Predictions of a model fitted to DFT for real and hypothetical materials (not simulated directly):

Q: What does ML-DFT-r2SCAN give for NiYSb [P-6m2]?
A: The free-carrier plasma frequency is 3.5 eV.

Task: estimate the ML-r2SCAN and HSE06 result for CaZnP2O7 [C2].
Answer: high-frequency dielectric constant ε∞ 2.8